{"formula": "triclinic Li₃Ac₈CuNb₄O₂₄", "sg": "P1̄", "xc": "ML-DFT-r2SCAN", "ε_∞ (r2SCAN)": 4.9}
{"formula": "film of Ru₃Pt on amorphous ZrO₂", "xc": "ML-DFT-r2SCAN", "remark": "a learned potential made the glass; this method failed a lab check", "effective work function (EWF) [eV]": 4.7}